Calculated results with some random noise added

alpha-SnO, defect pair of a Sn monovacancy and In replacing Sn (V_Sn–In_Sn)
functional: approximate hybrid DFT (HSE06)
binding energy Eb (positive = bound) for neutral pair from neutral constituents: 0.68 eV

sapphire (Al2O3), defect pair of Ga replacing Al and C replacing O (Ga_Al–C_O)
functional: approximate hybrid DFT (HSE06)
remark: C_O–Ga_Al(+4) may not be converged; C_O(+4) may not be converged
binding energy Eb (positive = bound) for (C_O-Ga_Al)[4+] formed from C_O[4+] + Ga_Al[0]: 0.52 eV

zinc-blende GaAs [F-43m, no. 216], defect pair of Si replacing Ga and B replacing Ga (Si_Ga–B_Ga)
functional: approximate hybrid DFT (HSE06)
binding energy Eb (positive = bound) for n-type limit, EF = Ec: 0.12 eV

wurtzite AlN [P63mc], Be on Al's site next to S on N's site
functional: approximate hybrid DFT (HSE06)
binding energy Eb (positive = bound) for neutral pair from neutral constituents: 5.94 eV

argutite (GeO2), defect pair of a Ge monovacancy and Si replacing Ge (V_Ge–Si_Ge)
functional: approximate hybrid DFT (HSE06)
remark: Si_Ge–v_Ge can rearrange into a lower defect; v_Ge can rearrange into a lower defect
binding energy Eb (positive = bound) for (Si_Ge-V_Ge)[3-] formed from Si_Ge[0] + V_Ge[3-]: 0.66 eV

baddeleyite-type HfO2, defect pair of Y replacing Hf and S replacing O (Y_Hf–S_O)
functional: approximate hybrid DFT (HSE06)
remark: a level of S_O–Y_Hf may be missing
binding energy Eb (positive = bound) for (S_O-Y_Hf)[1+] formed from S_O[2+] + Y_Hf[1-]: 0.98 eV

baddeleyite (ZrO2), defect pair of interstitial H and interstitial F (H_i–F_i)
functional: approximate hybrid DFT (HSE06)
remark: F_i–H_i can rearrange into a lower defect; F_i can rearrange into a lower defect
binding energy Eb (positive = bound) for n-type limit, EF = Ec: -0.16 eV

h-BN [P63/mmc, no. 194], defect pair of O replacing N and Mg replacing B (O_N–Mg_B)
functional: approximate hybrid DFT (HSE06)
binding energy Eb (positive = bound) for (Mg_B-O_N)[1-] formed from Mg_B[1-] + O_N[0]: 2.89 eV